Machine-learning estimates, not calculations

formula & space group & case & functional & remark & result \\
\hline
alpha-quartz SiO$_{2}$ & - & (C$_{O}$ + O$_{i}$) complex & ML-predicted HSE & - & binding energy of the complex (neutral defects, > 0 is attractive) 4.55 eV \\
Co & P63/mmc & Cd migration by the vacancy mechanism, hcp, on Co's site, paired with a vacancy of Co & estimated r²SCAN & - & migration barrier 0.93 eV \\
zinc blende BN & - & diffusion of interstitial La, q = +3 & ML-estimated r²SCAN & - & migration barrier 3.48 eV \\
monoclinic HfO$_{2}$ & - & (Be$_{Hf}$ + F$_{i}$) complex & estimated HSE & - & binding energy of the complex (Be$_{Hf}$′′ + F$_{i}$′ → (Be$_{Hf}$–F$_{i}$)′′′, > 0 is attractive) 0.06 eV \\
hcp Ru & - & migration of the S$_{Ru}$–V$_{Ru}$ pair & ML-estimated r²SCAN & - & migration barrier 1.75 eV \\
monoclinic Ga$_{2}$O$_{3}$ & - & (P$_{Ga}$ + V$_{Ga}$) complex & estimated HSE & - & binding energy of the complex (P$_{Ga}^{••}$ + V$_{Ga}$′′′ → (P$_{Ga}$–V$_{Ga}$)′, > 0 is attractive) 2.61 eV \\
diamond-cubic Ge & - & (Cu$_{i}$ + Li$_{i}$) complex & ML-predicted HSE & shallow levels aren't counted & (2+/0) thermodynamic transition level above the valence band edge 0.64 eV \\
4H-SiC & - & migration of the Au$_{Si}$–V$_{Si}$ pair, q = -2 & ML-predicted HSE & - & migration barrier 3.59 eV \\
diamond-cubic Si & - & migration of the Co$_{Si}$–V$_{Si}$ pair, q = +1 & ML-predicted r²SCAN & - & migration barrier 1.37 eV \\
monoclinic ZrO$_{2}$ & P2$_{1}$/c & (S$_{O}$ + Sn$_{Zr}$) complex & ML-predicted HSE & shallow levels aren't counted & (0/2−) thermodynamic transition level above the valence band edge 4.28 eV \\
rutile SnO$_{2}$ & - & diffusion of interstitial Ta, q = +1 & ML-HSE & - & migration barrier 1.63 eV \\
zinc blende AlAs & F-43m & (Hf$_{Al}$ + Te$_{As}$) complex & ML-estimated HSE & shallow levels aren't counted & donor ionization energy (+/0) 0.16 eV \\
wurtzite GaN & P63mc & Ta on Ga's site next to interstitial H & surrogate HSE & - & binding energy of the complex (Ta$_{Ga}^{×}$ + H$_{i}^{•}$ → (Ta$_{Ga}$–H$_{i}$)$^{•}$, > 0 is attractive) 1.51 eV \\
θ-Al$_{2}$O$_{3}$ & - & diffusion of interstitial As, q = +5 & surrogate r²SCAN & - & migration barrier 2.22 eV \\
wurtzite AlN & P63mc & P on N's site next to interstitial Na & ML-estimated HSE & - & binding energy of the complex (P$_{N}^{••}$ + Na$_{i}^{•}$ → (P$_{N}$–Na$_{i}$)$^{•••}$, > 0 is attractive) -0.66 eV \\
cubic diamond (C) & - & (Be$_{C}$ + Zn$_{C}$) complex & surrogate HSE & shallow levels aren't counted & (+/0) thermodynamic transition level above the valence band edge 0.72 eV \\
CuAu-I ordered In$_{0.5}$Ga$_{0.5}$As & P-4m2 & (Al$_{In}$ + Ge$_{In}$) complex, compositionally ordered alloy & ML-estimated HSE & - & binding energy of the complex (Fermi energy at mid-gap, > 0 is attractive) -0.08 eV \\
bixbyite Y$_{2}$O$_{3}$ & - & diffusion of interstitial Na, q = +1 & surrogate HSE & - & migration barrier 1.38 eV \\
InGaZnO4 & P2/m & Al on Ga's site next to Ti on In's site, an ordered alloy & estimated HSE & - & binding energy of the complex (Fermi energy at the valence band edge, > 0 is attractive) 0.01 eV \\
HfZrO4 & Pc & Al on Zr's site next to Be on Zr's site, an ordered alloy & ML-predicted HSE & shallow levels aren't counted & (−/3−) thermodynamic transition level above the valence band edge 1.81 eV \\
Cu2O & Pn-3m & In on Cu's site next to interstitial Fe & ML-estimated HSE & - & binding energy of the complex (Fermi energy at the conduction band edge, > 0 is attractive) 0.07 eV \\
Si2N2O & Cmc21 & Ga on Si's site next to Nb on Si's site & estimated HSE & - & binding energy of the complex (Ga$_{Si}$′ + Nb$_{Si}^{•}$ → (Ga$_{Si}$–Nb$_{Si}$)$^{×}$, > 0 is attractive) 0.88 eV \\
bixbyite In2O3 & Ia-3 & Ga on In's site next to a vacancy of In & ML-predicted HSE & shallow levels aren't counted & (0/3−) thermodynamic transition level above the valence band edge 2.16 eV \\
rutile GeO$_{2}$ & P4$_{2}$/mnm & (As$_{O}$ + P$_{Ge}$) complex & estimated HSE & - & binding energy of the complex (Fermi energy at mid-gap, > 0 is attractive) 0.61 eV \\